Neural-network predictions for materials that may not exist

crystal	space group	case	functional	remark	result
Bi<sub>2</sub>CrSc<sub>6</sub>	P-62m	(10-10)-oriented surface	an ML model of the study of adsorption in HSE06 (starting from r2SCAN's structures)	-	E<sub>ads</sub> of OH (HSE06) -2.78 eV
Cs2AgTaSe4	Fddd	-	ML-DFT-r2SCAN	-	clamped-ion permittivity ε<sub>∞</sub> computed with the r2SCAN functional 4.15
vanadium phosphide/indium phosphide (001) Schottky junction	-	-	ML-DFT-r2SCAN	-	interfacial energy 1.36 J/m2
InVO<sub>4</sub> (indium orthovanadate)	I4<sub>1</sub>/amd	(101)-oriented surface, from the bulk band edges	ML-DFT-r2SCAN	-	ionization potential 7.38 eV
amorphous Fe53Zr13Si22Zn12	-	-	ML-DFT-r2SCAN	a learned potential made the glass	density ρ 6.76 g cm⁻³
a-Sn<sub>0.57</sub>La<sub>0.21</sub>Si<sub>0.15</sub>Al<sub>0.07</sub>O<sub>1.86</sub>	-	-	ML-DFT-r2SCAN	a learned potential made the glass	dielectric constant κ (static) 14.5
In<sub>0.1875</sub>Al<sub>0.375</sub>Ga<sub>0.4375</sub>As/MgS<sub>1−x</sub>Te<sub>x</sub> (x = 0.375) interface, coherently strained to (001)-oriented In<sub>0.3125</sub>Ga<sub>0.6875</sub>As	-	-	ML-HSE06 + spin-orbit coupling	this method failed a lab check	valence band offset ΔE<sub>v</sub> (positive if lower in MgS<sub>0.625</sub>Te<sub>0.375</sub>) 0.74 eV
RhCo<sub>3</sub>Ti<sub>6</sub>Sc<sub>5</sub>	P-1	-	ML-DFT-HSE06	-	estimated band gap 0.00 eV
Cu<sub>2</sub>LiPSe<sub>4</sub>	Pmn2<sub>1</sub>	(100)-oriented surface, from the bulk band edges	ML-DFT-HSE06	-	ionization potential 5.70 eV
Pt<sub>2</sub>Sn<sub>3</sub>/SiGe(001) Schottky junction	-	-	ML-r2SCAN with HSE06 band edges	this method failed a lab check	Schottky barrier Φ<sub>n</sub> 0.84 eV
Lu3CdN	Pm-3m	-	ML-DFT-r2SCAN	-	E<sub>form</sub> -1.02 eV/atom
CdAlSiAs3	Cm	interstitial Si	ML-DD-RSH-CAM	further charges may be stable	(0/+1) defect level above the top of the valence band 0.68 eV
CuCdBe₂AlTe₅	P1	temperature: 300	ML-r2SCAN+rVV10	-	mean κ<sub>lat</sub> at 300 K with no phonon–isotope scattering (r2SCAN phonon BTE) 7.9 W/m·K
YCuO2	P63/mmc	Mg on Cu's site	ML-DFT-HSE06	further charges may be stable	(0/+1) defect level above the top of the valence band 2.50 eV
ZrPd<sub>2</sub>CoO<sub>6</sub>	C2/c	-	ML-DFT-HSE06	-	estimated band gap 0.83 eV
gallium nitride/In<sub>0.1875</sub>Al<sub>0.375</sub>Ga<sub>0.4375</sub>N interface, coherently strained to (0001)-oriented GaN	-	-	ML-HSE06 + spin-orbit coupling	this method failed a lab check	valence band offset ΔE<sub>v</sub> (positive if lower in In<sub>0.1875</sub>Al<sub>0.375</sub>Ga<sub>0.4375</sub>N) 0.04 eV